crystal & space group & system & method & result \\
\hline
MgTaZnN3 & Cm & - & ML-DFT-r2SCAN & mean κ_lat at room temperature with no phonon–isotope scattering (r2SCAN phonon BTE) 28 W/m-K \\
MgSnP2 & Pna2_1 & temperature: 300 & ML-DFT-r2SCAN & mean κ_lat at room temperature with no phonon–isotope scattering (r2SCAN phonon BTE) 19 W/m-K \\
Zn7BeTeSe7 & P1 & temperature: 300 & ML-DFT-r2SCAN & mean κ_lat at room temperature with no phonon–isotope scattering (r2SCAN phonon BTE) 12 W/m-K \\
CsGdO2 & P6_3/mmc & - & ML-DFT-r2SCAN & mean κ_lat at room temperature with no phonon–isotope scattering (r2SCAN phonon BTE) 6 W/m-K \\
Sr2MoO4 & P2_1/c & temperature: 300 & ML-DFT-r2SCAN & mean κ_lat at room temperature with no phonon–isotope scattering (r2SCAN phonon BTE) 2.4 W/m-K \\
CsZrCu3WSe7 & P-42m & at 300 K & ML-r2SCAN+rVV10 & monoisotopic lattice thermal conductivity 1.1 W/m-K \\
Ba4O3Se & Pmmm & at 300 kelvin & ML-r2SCAN+rVV10 & monoisotopic lattice thermal conductivity 1.7 W/m-K \\
Na2MgGeS4 & I-4 & temperature: 300 & ML-r2SCAN+rVV10 & mean κ_lat at room temperature with no phonon–isotope scattering (r2SCAN phonon BTE) 1.4 W/m-K \\
LuNaSe2 & P321 & at 300 kelvin & ML-DFT-r2SCAN & monoisotopic lattice thermal conductivity 2.5 W/m-K \\
nickel dichromate & I4_1/a & temperature: 300 & ML-DFT-r2SCAN & mean κ_lat at room temperature with no phonon–isotope scattering (r2SCAN phonon BTE) 1.6 W/m-K \\
BaSr3Li2H4N2 & I-4m2 & at 300 kelvin & ML-DFT-r2SCAN & monoisotopic lattice thermal conductivity 3 W/m-K \\
Ni3(Se2O7)(SeO4)2 & C2/m & at 300 kelvin & ML-r2SCAN+U & monoisotopic lattice thermal conductivity 2.5 W/m-K \\
CuHg2AlTe4 & P2221 & temperature: 300 & ML-DFT-r2SCAN & mean κ_lat at room temperature with no phonon–isotope scattering (r2SCAN phonon BTE) 0.8 W/m-K \\
C14H8N6O2 & P21/c & at 300 K & ML-DFT-r2SCAN & monoisotopic lattice thermal conductivity 2.1 W/m-K \\
LiMnO(PO4) & P-1 & at 300 kelvin & ML-r2SCAN+U & monoisotopic lattice thermal conductivity 7 W/m-K \\
K4Mn2PdF12 & I4_1/amd & at 300 kelvin & ML-r2SCAN+U & monoisotopic lattice thermal conductivity 0.9 W/m-K \\